{"formula": "a-SiO2/a-HfO2 (oxide layer: 50% V + 50% Ra)", "xc": "ML-DFT (r2SCAN)", "remark": "a learned potential made the glass; this method failed a lab check; the HfO2 is largely crystalline", "V_t shift [V]": -0.778}
{"formula": "GaAs0.875P0.125/GaAs on In0.25Ga0.75As(110)", "xc": "ML-HSE06 with spin–orbit coupling", "remark": "this method failed a lab check", "valence-band offset (GaAs0.875P0.125 minus GaAs) [eV]": -0.03}
{"formula": "rhombohedral Al1 Cu2 Ni1 Sc4", "sg": "#160", "xc": "ML-DFT (r2SCAN)", "bulk modulus B_0 [GPa]": 92}
{"formula": "ZrN(100)/Si(110) interface", "xc": "ML-r²SCAN+rVV10", "remark": "this method failed a lab check", "interfacial work of separation [J m-2]": 1.93}
{"formula": "monolayer MoSSe (Se side down) on Ir(100)", "xc": "ML-r²SCAN+rVV10", "work of adhesion W_adh for rigid separation [J m-2]": 1.59}
{"formula": "Sr2Ga", "sg": "I4/mmm", "case": "(103) surface", "xc": "ML-DFT (r2SCAN)", "WF [eV]": 2.72}
{"formula": "orthorhombic ordered UAl1.5Ga0.5Fe", "sg": "#63", "xc": "ML-DFT (r2SCAN)", "estimated E_g [eV]": 0.00}
{"formula": "cubic ordered RuGe0.5Si0.5", "sg": "#225", "xc": "ML-DFT (r2SCAN)", "free-carrier plasma frequency [eV]": 5.10}
{"formula": "cubic Ca4 Mn3 O16 Sc5", "sg": "#206", "xc": "ML-hybrid DFT (HSE06)", "ΔH_f [eV/atom]": -3.08}
{"formula": "a-SiO2/a-HfO2 (oxide layer: 75% Gd + 25% Ce)", "xc": "ML-DFT (r2SCAN)", "remark": "a learned potential made the glass; this method failed a lab check; the HfO2 is largely crystalline", "V_t shift [V]": -0.478}
{"formula": "orthorhombic C2H5Cl3O", "sg": "#29", "case": "at 300 K", "xc": "ML-DFT (r2SCAN)", "lattice thermal conductivity κ_pure of isotopically pure material [W/m·K]": 0.78}
{"formula": "orthorhombic B6 O12 Ra2 Sr1", "sg": "#72", "case": "(130) surface, from the bulk band edges", "xc": "ML-DFT (r2SCAN)", "ionization potential (IP) [eV]": 6.19}
{"formula": "Mo(110) on SrO(110) (rock salt structure)", "xc": "ML-r²SCAN+rVV10 with HSE06 band edges", "φ_Bn [eV]": 0.91}
{"formula": "trigonal B1 Sb6 Zr10", "sg": "#162", "xc": "ML-PBEsol with spin–orbit coupling", "electron-phonon resistivity at 300 K [uOhm cm]": 90}
{"formula": "orthorhombic Fe2 Mo3 O8", "sg": "#36", "case": "V_O migration, ion charge: -2, path: the easiest", "xc": "ML-r²SCAN on a learned potential's paths", "diffusion barrier [eV]": 0.86}
{"formula": "trigonal Hf7 Nb2", "sg": "#164", "xc": "ML-DFT (r2SCAN)", "estimated E_g [eV]": 0.00}
{"formula": "a-HfO2 covered by crystalline Ta3ZrC4", "xc": "ML-DFT (r2SCAN)", "remark": "a learned potential made the glass; this method failed a lab check", "effective work function [eV]": 3.89}
{"formula": "orthorhombic B1 In2 Li3", "sg": "#72", "xc": "ML-DFT (r2SCAN)", "estimated E_g [eV]": 0.00}
{"formula": "orthorhombic Al2 La3 Pr2", "sg": "#71", "xc": "ML-PBEsol with spin–orbit coupling", "electron-phonon resistivity at 300 K [uOhm cm]": 149}
{"formula": "C2/c Ta2O5(111) on P63/mmc MoSe2(0001)", "xc": "ML-r²SCAN+rVV10 with HSE06 band edges", "valence-band offset (Ta2O5 minus MoSe2) [eV]": -2.57}
{"formula": "anti-CdI2-type Ta2C(0001) covered by Ag(001)", "xc": "ML-r²SCAN+rVV10", "remark": "this method failed a lab check", "interfacial work of separation [J m-2]": 3.27}
{"formula": "Hf3Ga4Fe3B2O3", "sg": "Amm2", "xc": "ML-DFT (r2SCAN)", "free-carrier plasma frequency [eV]": 2.00}
{"formula": "monoclinic Lu23 O48 Sb1 Sr12", "sg": "#8", "xc": "ML-DFT (r2SCAN)", "bulk modulus B_0 [GPa]": 129}
{"formula": "tetragonal Cu4 Hf1 Mg4", "sg": "#139", "case": "(100) surface", "xc": "ML-DFT (r2SCAN)", "WF [eV]": 3.75}
{"formula": "orthorhombic MgI2·8H2O", "sg": "#64", "xc": "ML-hybrid DFT (HSE06)", "high-frequency dielectric constant": 2.57}
{"formula": "cubic Fe3 Ru1 Sc2", "sg": "#212", "xc": "ML-r²SCAN, quasi-harmonic to first order", "α_V/3 at 300 K (r2SCAN) [ppm/°C]": 8.7}
{"formula": "Pb2FePuO8", "sg": "Cmmm", "case": "at 300 K", "xc": "ML-DFT (r2SCAN)", "lattice thermal conductivity κ_pure of isotopically pure material [W/m·K]": 8.1}
{"formula": "LiHgSiO3(OH)", "sg": "Imma", "xc": "ML-hybrid DFT (HSE06)", "estimated E_g [eV]": 3.26}
{"formula": "trigonal Mo1 O7 P2", "sg": "#144", "xc": "ML-r²SCAN+U+rVV10", "ΔH_f [eV/atom]": -2.27}
{"formula": "amorphous GeAsTeSe (atomic ratio Ge:As:Te:Se = 17:24:35:24)", "xc": "ML-hybrid DFT (HSE06)", "remark": "a learned potential made the glass", "estimated E_g excluding tail states [eV]": 1.61}
{"formula": "Au2Pb on O-terminated diamond(001)", "xc": "ML-r²SCAN with HSE06 band edges", "remark": "this method failed a lab check", "φ_Bn [eV]": 2.48}
{"formula": "orthorhombic ordered Cs0.5K1.5NaSnAs2", "sg": "#25", "xc": "ML-r²SCAN+rVV10", "ΔH_f [eV/atom]": -0.56}